Estimated by a model fitted to DFT

1. InP(100) with an AlAs(100) overlayer: ML-estimated r2SCAN+rVV10 work per unit area to separate the interface into two free surfaces 2.28 J/m^2
2. BaO2H2(001) with a Pt(111) overlayer: ML-estimated r2SCAN+rVV10 (remark: this method failed a lab check: work of separation) work per unit area to separate the interface into two free surfaces 0.89 J/m^2
3. I41/amd Zr9S2(001) on Pm-3m HfRu(100): ML-estimated r2SCAN+rVV10 work per unit area to separate the interface into two free surfaces 5 J/m^2
4. Ca(111) deposited on polar orthorhombic hafnia-structured ZrO2(110): ML-estimated r2SCAN+rVV10 (remark: this method failed a lab check: a work of adhesion's change between two substrates) reversible work per unit area to separate the interface into two free surfaces 1.65 J/m^2
5. Pt(111) deposited on MoB2(01−12): ML-estimated r2SCAN+rVV10 (remark: this method has passed no lab check, and failed one on pairs that react) reversible work per unit area to separate the interface into two free surfaces 4.08 J/m^2
6. Fd-3m C(110) on R-3m TlSbTe2(10-14): ML-estimated r2SCAN+rVV10 work per unit area to separate the interface into two free surfaces 1.53 J/m^2
7. ZnCN2(110) with a SiTe2(0001) overlayer: ML-estimated r2SCAN+rVV10 (remark: this method failed a lab check: work of separation) work per unit area to separate the interface into two free surfaces 0.27 J/m^2
8. Ti2N(110) with a MnSb(10-11) overlayer: ML-estimated r2SCAN+rVV10 work per unit area to separate the interface into two free surfaces 3.33 J/m^2
9. tetragonal MoO2(001) with a TmAu(100) overlayer: ML-estimated r2SCAN+rVV10 work per unit area to separate the interface into two free surfaces 3.63 J/m^2
10. cubic CsPbBr3(110) with a ZrTe(10-11) overlayer: ML-estimated r2SCAN+rVV10 (remark: this method failed a lab check: work of separation) work per unit area to separate the interface into two free surfaces 1.28 J/m^2
11. hexagonal MoS2(0001) with a Pd7Se4(110) overlayer: ML-estimated r2SCAN+rVV10 (remark: this method failed a lab check: work of separation) work per unit area to separate the interface into two free surfaces 0.72 J/m^2
12. Pnma Ir3Si4(100) on Fm-3m Au(111): ML-estimated r2SCAN+rVV10 work per unit area to separate the interface into two free surfaces 2.35 J/m^2
13. KO(111) with a TaRu(101) overlayer: ML-estimated r2SCAN+rVV10 (remark: this method failed a lab check: work of separation) work per unit area to separate the interface into two free surfaces 0.52 J/m^2
14. Fm-3m Cu(110) on P-4m2 InGaSb2(001) [zincblende (100)]: ML-estimated r2SCAN+rVV10 (remark: this method failed a lab check: work of separation) work per unit area to separate the interface into two free surfaces 1.69 J/m^2
15. Au(100) with a TiB(001) overlayer: ML-estimated r2SCAN+rVV10 work per unit area to separate the interface into two free surfaces 3.5 J/m^2
16. CaF2(111) with a CoGa(111) overlayer: ML-estimated r2SCAN+rVV10 (remark: this method failed a lab check: work of separation) work per unit area to separate the interface into two free surfaces 0.99 J/m^2
17. LaOCl(001) with a cubic CdS(110) overlayer: ML-estimated r2SCAN+rVV10 work per unit area to separate the interface into two free surfaces 0.42 J/m^2
18. NaI(100) with a TaON(11-1) overlayer: ML-estimated r2SCAN+rVV10 work per unit area to separate the interface into two free surfaces 0.34 J/m^2
19. InN(11-20) with a BaSiO3(001) overlayer: ML-estimated r2SCAN+rVV10 work per unit area to separate the interface into two free surfaces 0.81 J/m^2
20. MgI2(0001) with a NbIr(101) overlayer: ML-estimated r2SCAN+rVV10 (remark: this method failed a lab check: work of separation) work per unit area to separate the interface into two free surfaces 0.39 J/m^2
21. CaZnF4(112) with an AgScSe2(10-10) overlayer: ML-estimated r2SCAN+rVV10 work per unit area to separate the interface into two free surfaces 1.16 J/m^2
22. HgCdTe2(100) [zincblende (110)] with a TiC(100) overlayer: ML-estimated r2SCAN+rVV10 (remark: this method failed a lab check: work of separation) work per unit area to separate the interface into two free surfaces 0.47 J/m^2
23. Fm-3m Pt(100) on F-43m ScAuSn(100): ML-estimated r2SCAN+rVV10 (remark: this method failed a lab check: work of separation) work per unit area to separate the interface into two free surfaces 3.89 J/m^2
24. F-43m ScAuSn(110) on P-3m1 MgCl2(0001): ML-estimated r2SCAN+rVV10 work per unit area to separate the interface into two free surfaces 0.26 J/m^2